Surrogate-model predictions

With estimated HSE06, we obtain for Ti occupying one C site in the first coordination shell of the H interstitial in cubic diamond (C) an energy lowering upon pairing, Ti_C(0) + H_i(-1) → Ti_C–H_i(-1) of 0.8 eV.
Calculations on the Be_Sc-Ni_i complex in cubic Sc2O3 in Ia-3 with surrogate HSE06 yield a pair binding energy (Be_Sc(-1) + Ni_i(+1) → Be_Sc–Ni_i(0)) of 1.33 eV.
Calculations on the Ga_Si substitutional defect and N occupying one Si site on neighbouring sites in 4H-SiC with ML-estimated HSE06 yield a charge-conserving binding energy for Ga_Si(-1) + N_Si(0) → Ga_Si–N_Si(-1) of 0.22 eV.
With ML-predicted HSE06, we obtain for a single Ag atom replacing Si next to one Sb atom in place of a host Si atom in beta-Si3N4 in P63/m a binding energy (positive if they attract) (Ag_Si(-3) + Sb_Si(+1) → Ag_Si–Sb_Si(-2)) of 1.81 eV.
Calculations on a complex of niobium substituting for aluminum and the aluminum vacancy in α-Al2O3 in R-3c with ML-HSE06 yield a binding energy of the -3 complex of 0.47 eV.
Calculations on a Zr_Al substitution paired with a K_i interstitial in wurtzite AlN in P63mc with ML-HSE06 yield a neutral-state association energy of 1.52 eV.
With surrogate HSE06, we obtain for Be on the Ga site paired with a Cl atom occupying a P site in zinc-blende GaP a binding energy with the Fermi level at the valence band's top of 1.2 eV.
Calculations on tantalum substituting for germanium next to a manganese interstitial in germanium with ML-estimated HSE06 yield a binding energy (attraction positive) for Ta_Ge(+1) + Mn_i(+1) → Ta_Ge–Mn_i(+2) of 0.18 eV.
Calculations on copper replacing a gallium atom next to interstitial oxygen in beta-Ga2O3 with ML-estimated HSE06 yield a complex binding energy with E_F at mid-gap of 0.68 eV.
With estimated HSE06, we obtain for Ga on As's site next to Mo on Ga's site in zinc-blende GaAs a binding energy of the neutral pair of 1.87 eV.
With estimated HSE06, we obtain for the W_Ga-As_i complex in In0.5Ga0.5As, with In and Ga in alternate (001) planes (the real alloy is mostly random) a binding energy of the pair in charge state +1 of 0.56 eV.
Calculations on a Ca atom occupying a Ce site next to Cd at a Ce site in fluorite CeO2 with ML-estimated HSE06 yield a binding energy at E_F = mid-gap of -0.22 eV.